Surrogate-model predictions

1. Si, Ag-K pair (Ag_Si–K_i): surrogate HSE06 hybrid DFT binding energy for Ag_Si^{0} + K_i^{+1} ⇌ (Ag_Si-K_i)^{+1} (energy released on pairing) 0.42 eV
2. wurtzite AlN in P63mc, Li on Al's site next to Sn on Al's site: ML-estimated HSE06 hybrid DFT binding energy for Li_Al^{-2} + Sn_Al^{+1} ⇌ (Li_Al-Sn_Al)^{-1} (energy released on pairing) 1.21 eV
3. alpha-Al2O3 in R-3c, Ca on Al's site next to interstitial Na: ML-HSE06 hybrid DFT binding energy for Ca_Al^{-1} + Na_i^{-1} ⇌ (Ca_Al-Na_i)^{-2} (energy released on pairing) 0.21 eV
4. h-BN in P6_3/mmc, Be incorporated on the B sublattice complexed with vanadium at an interstitial site: ML-HSE06 hybrid DFT (remark: shallow levels aren't counted) (0/−1) charge transition level above the VBM 5.21 eV